tetragonal PdBi2 by ML-r2SCAN+rVV10 => G 16 GPa
Sc4HfGaIn2 (space group R-3m), (11-20) surface by ML-DFT-r2SCAN => vacuum work function 3.9 eV
Mg4VAsP2O14 (space group No. 2) by ML-DFT-r2SCAN (remark: without LO-TO splitting) => highest-frequency Γ mode without LO–TO splitting 1125 cm-1
Zr3Au on GaAs(110) by ML-DFT-r2SCAN => interfacial energy γ -0.5 J/m2
junction between Zn0.4375Cd0.5625Se and InP, (001) orientation, at the in-plane lattice constant of In0.9375Al0.0625P by ML-HSE06 + spin-orbit coupling (remark: this method failed a lab check) => E_v(first layer) - E_v(second layer) -0.3 eV
Ba4AlRuO8 (space group No. 65), (150) facet, from the bulk band edges by ML-DFT-HSE06 => ionization energy 4.4 eV
Ca3B2S6 (space group C2/c), interstitial B by ML-r2SCAN with HSE06 band edges (remark: further charges may be stable) => acceptor ionization energy (0/-1) 2.4 eV
Sc2IrFe2 (space group No. 25) by ML-DFT-PBEsol => E_f -0.4 eV atom⁻¹
Nb2V3As2 (space group C2/m), (510) surface by ML-DFT-r2SCAN => surface energy γ 1.8 J/m2
Ca2RuZn3 (space group R-3m), (10-11) surface by ML-DFT-r2SCAN => vacuum work function 2.6 eV
ThTaWN5 (space group Cmc21) by ML-DFT-r2SCAN => predicted band gap 1.7 eV
MoP2O6 (space group No. 11) by ML-r2SCAN+rVV10 (remark: without LO-TO splitting) => highest-frequency Γ mode without LO–TO splitting 1266 cm-1